Estimated by a model fitted to DFT

When the B–Te complex (B(Si)–Te(O)) in alpha-quartz silicon(IV) oxide is calculated with estimated HSE06, the binding energy (positive if they attract) (B_Si(0) + Te_O(+1) → B_Si–Te_O(+1)) is 3.89 eV.
We ran estimated HSE06 on the Fe–Sn complex (Fe(Hf)–Sn(Hf)) in baddeleyite-type hafnium(IV) oxide and found that its binding energy (positive if they attract) (Fe_Hf(-2) + Sn_Hf(0) → Fe_Hf–Sn_Hf(-2)) is 0.08 eV.
When the Hf–K complex (Hf(Ce)–K(Ce)) in ceria (ceric oxide) in Fm-3m, #225 is calculated with estimated HSE06, the binding energy (positive if they attract) (Hf_Ce(0) + K_Ce(-1) → Hf_Ce–K_Ce(-1)) is 0.69 eV.
When La on Al's site next to Sr on Al's site in alpha-Al2O3 in R-3c is calculated with ML-estimated HSE06, the binding energy (positive if they attract) (Fermi level at the valence band's top) is -0.15 eV.
When the Be–F complex (Be(Si)–F(i)) in zinc-blende carborundum is calculated with surrogate HSE06, the binding energy (positive if they attract) (Be_Si(0) + F_i(-1) → Be_Si–F_i(-1)) is 2.26 eV.
When the K–O complex (K(i)–O(i)) in β-gallium sesquioxide in C2/m, #12 is calculated with estimated HSE06, the binding energy (positive if they attract) (K_i(+1) + O_i(0) → K_i–O_i(+1)) is 0.34 eV.
We ran ML-estimated HSE06 on the Sb–vacancy complex (Sb(Mg)–V(O)) in periclase (magnesium monoxide) and found that its binding energy (positive if they attract) (Sb_Mg(0) + v_O(0) → Sb_Mg–v_O(0)) is 1.77 eV.
When Fe on Zn's site next to Ta on Zn's site in zinc-blende ZnS in F-43m is calculated with ML-HSE06, the binding energy (positive if they attract) (Fe_Zn(0) + Ta_Zn(0) → Fe_Zn–Ta_Zn(0)) is 0.32 eV.
When Ca on Al's site next to interstitial Ni in wurtzite AlN in P63mc is calculated with ML-HSE06, the binding energy (positive if they attract) (Ca_Al(-1) + Ni_i(0) → Ca_Al–Ni_i(-1)) is 0.34 eV.
When the C–Hf complex (C(N)–Hf(Ga)) in wurtzite gallium mononitride is calculated with surrogate HSE06, the binding energy (positive if they attract) (C_N(0) + Hf_Ga(+1) → C_N–Hf_Ga(+1)) is 0.03 eV.
We ran ML-estimated HSE06 on the Cl–F complex (Cl(S)–F(S)) in molybdenite (moly disulfide) in P63/mmc, #194 and found that its binding energy (positive if they attract) (Cl_S(0) + F_S(0) → Cl_S–F_S(0)) is 0.49 eV.
When the Ca–Mg complex (Ca(Ti)–Mg(Ti)) in anatase titanium(IV) oxide in I41/amd, #141 is calculated with ML-predicted HSE06, the binding energy (positive if they attract) (Fermi level at mid-gap) is -0.43 eV.
We ran ML-estimated HSE06 on the Co–Li complex (Co(i)–Li(i)) in cubic scandium sesquioxide in Ia-3, #206 and found that its binding energy (positive if they attract) (between neutral defects) is 0.81 eV.
When the B–B complex (B(Y)–B(Y)) in C-type yttrium sesquioxide is calculated with estimated HSE06, the binding energy (positive if they attract) (B_Y(0) + B_Y(+1) → B_Y–B_Y(+1)) is 1.13 eV.
When the Te–N complex (Te(As)–N(i)) in B3 aluminium arsenide is calculated with surrogate HSE06, the binding energy (positive if they attract) (between neutral defects) is 1.85 eV.
When a complex of a substitutional Ni dopant and a substitutional vanadium dopant in c-elemental silicon is calculated with ML-HSE06, the binding energy (positive if they attract) (Ni_Si(-1) + vanadium_Si(0) → Ni_Si–vanadium_Si(-1)) is 1.06 eV.
When the Al–Li complex (Al(C)–Li(i)) in cubic diamond (carbon) is calculated with ML-estimated HSE06, the binding energy (positive if they attract) (Fermi level at mid-gap) is 1.92 eV.
We ran estimated HSE06 on the Se–Y complex (Se(O)–Y(Zr)) in monoclinic zirconium(IV) oxide and found that its binding energy (positive if they attract) (Se_O(0) + Y_Zr(-1) → Se_O–Y_Zr(-1)) is 0.13 eV.
We ran surrogate HSE06 on the In–vacancy complex (In(Si)–V(N)) in β-trisilicon tetranitride and found that its binding energy (positive if they attract) (In_Si(-1) + v_N(-1) → In_Si–v_N(-2)) is 0.87 eV.
When the Cl–Li complex (Cl(N)–Li(B)) in zinc-blende boron nitride is calculated with ML-predicted HSE06, the binding energy (positive if they attract) (Fermi level at the valence band's top) is 1.75 eV.
When Ga on Hf's site next to P on Hf's site in HfZrO4 in Pc (an ordered alloy) is calculated with estimated HSE06, the binding energy (positive if they attract) (Ga_Hf(0) + P_Hf(+1) → Ga_Hf–P_Hf(+1)) is 0.56 eV.
We ran ML-estimated HSE06 on the Li–Mg complex (Li(Sn)–Mg(Sn)) in cassiterite (tin(IV) oxide) and found that its binding energy (positive if they attract) (Li_Sn(-1) + Mg_Sn(-2) → Li_Sn–Mg_Sn(-3)) is 0.19 eV.
When the Cl–Na complex (Cl(Te)–Na(Zn)) in zinc-blende ZnTe is calculated with ML-predicted HSE06, the binding energy (positive if they attract) (between neutral defects) is 3.26 eV.
When the Ca–Si complex (Ca(Ga)–Si(Ga)) in zinc-blende gallium monoarsenide is calculated with ML-predicted HSE06, the binding energy (positive if they attract) (Fermi level at the conduction band's bottom) is 0.38 eV.
When the Si–Fe complex (Si(In)–Fe(i)) in cubic indium monophosphide in F-43m, #216 is calculated with ML-HSE06, the binding energy (positive if they attract) (Si_In(+1) + Fe_i(+1) → Si_In–Fe_i(+2)) is -0.23 eV.
We ran estimated HSE06 on Ti on In's site next to interstitial Be in InGaZnO4 in P2/m (an ordered alloy) and found that its binding energy (positive if they attract) (Fermi level at the conduction band's bottom) is -0.61 eV.
When the Mg–Si complex (Mg(In)–Si(As)) in CuAu-I ordered InGaAs2 in P-4m2, #115 (ordered alloy phase) is calculated with ML-predicted HSE06, the binding energy (positive if they attract) (Fermi level at mid-gap) is -0.53 eV.